Surrogate-model predictions

{"formula": "CrB-structured TaB (111) covered by Ce (001)", "xc": "ML-estimated r2SCAN+rVV10", "remark": "this method has passed no lab check, and failed one on pairs that react", "work of separation W_sep [J/m^2]": 3.45}
{"formula": "fcc Pb (100) on hexagonal Pd2Si (11-21)", "xc": "ML-estimated r2SCAN+rVV10", "work of separation W_sep [J/m^2]": 1.61}
{"formula": "Fm-3m SnF3(111) on Cmc21 HfGeTe4(010)", "xc": "ML-estimated r2SCAN+rVV10", "work of separation W_sep [J/m^2]": 0.22}
{"formula": "HfO2 (101) (tetragonal zirconia type) covered by Mg (0001)", "xc": "ML-estimated r2SCAN+rVV10", "remark": "this method failed a lab check: a work of adhesion's change between two substrates", "work of separation W_sep [J/m^2]": 0.64}
{"formula": "Cmcm V2B3(010) on P63/mmc InGaO3(11-20)", "xc": "ML-estimated r2SCAN+rVV10", "remark": "this method failed a lab check: work of separation", "work of separation W_sep [J/m^2]": 3.04}
{"formula": "tetragonal Ba2ZrO4 (001) on cubic TiCoSb (110)", "xc": "ML-estimated r2SCAN+rVV10", "work of separation W_sep [J/m^2]": 0.84}
{"formula": "fluorite-structured BaF2 (110) covered by Tl (0001)", "xc": "ML-estimated r2SCAN+rVV10", "remark": "this method failed a lab check: a work of adhesion's change between two substrates", "work of separation W_sep [J/m^2]": 0.33}
{"formula": "P-3m1 Sc2C(0001) on I-42d SiO2(101)", "xc": "ML-estimated r2SCAN+rVV10", "remark": "this method failed a lab check: work of separation", "work of separation W_sep [J/m^2]": 3.11}
{"formula": "P63/mmc Sr(10-11) on P63/mmc Re(0001)", "xc": "ML-estimated r2SCAN+rVV10", "work of separation W_sep [J/m^2]": 2.15}
{"formula": "TiSi2 (021) [Cmcm] on InSe (0001) [P-6m2]", "xc": "ML-estimated r2SCAN+rVV10", "remark": "this method failed a lab check: work of separation", "work of separation W_sep [J/m^2]": 0.27}
{"formula": "orthorhombic TiGe2 (001) on fcc Cu (111)", "xc": "ML-estimated r2SCAN+rVV10", "work of separation W_sep [J/m^2]": 2.92}
{"formula": "AlB2-type ThNi2 (0001) on cubic CoSi (111)", "xc": "ML-estimated r2SCAN+rVV10", "work of separation W_sep [J/m^2]": 4.25}